crystal; symmetry; system; method; remark; result
amorphous Zn59Zr19Si14Ag8 oxide; -; -; ML-r²SCAN+rVV10; a learned potential made the glass; Young's modulus 93 GPa
MgCo3Si7; No. 167; (12-32) facet; ML-r2SCAN meta-GGA; -; work function 4.53 eV
SrCaCrReO6; No. 166; -; ML-r²SCAN+U; -; shear modulus 90 GPa
V; Pm-3n; dilute Zr solute; ML-r2SCAN meta-GGA; -; heat of solution from its element 1.13 eV
BL Cr2Te5; -; -; ML-r²SCAN+rVV10; this method failed a lab check; work of separation 0.463 J/m²
TiAl3(001) [I4/mmm]/MgI2(0001) [P-3m1]; -; -; ML-r²SCAN+rVV10 with HSE06 band edges; this method failed a lab check; electron barrier 0.90 eV
Ba4MgZn3InRu; No. 115; (112) facet; ML-r2SCAN meta-GGA; -; work function 2.51 eV
Zn3Ge3N4; P-3m1; (10-12) surface; ML-r2SCAN meta-GGA; -; work function 4.38 eV
Pb3SnGe4Te8; No. 8; -; ML-r²SCAN+rVV10; -; bulk modulus 37.9 GPa
PdTiO2; No. 166; migration of the oxygen interstitial, path: the easiest; ML-r²SCAN+U on a learned potential's paths; -; migration barrier 0.95 eV
Sc6Al3ZnCu2Ge8; No. 5; -; ML-r2SCAN meta-GGA; -; plasma frequency 2.70 eV
BaIrZn2Sn; No. 123; (103) facet; ML-RPBE; -; adsorption energy of CO by RPBE -1.66 eV
U3Rh3Ga4; No. 220; neutral rhodium vacancy defect (Vac_{Rh}), Rh-rich; ML-r2SCAN meta-GGA; -; formation energy 2.14 eV
SiWBe; P3m1; (10-10) surface; ML-r2SCAN meta-GGA; -; surface energy 2.11 J/m2
NaTaO3(001) covered by Ru(0001); -; -; ML-r²SCAN+rVV10; this method failed a lab check; work of separation 1.33 J/m²
amorphous Te60Se27Ge13; -; -; ML-r²SCAN+D3; a learned potential made the glass; formation energy 0.03 eV/atom